Estimated by a model fitted to DFT

crystal	space group	system	functional	remark	+1/0 ionization level above the VBM [eV]
polar orthorhombic HfO2	Pca21	Lu_Hf-Re_Hf pair	estimated HSE06	shallow levels aren't counted	2.82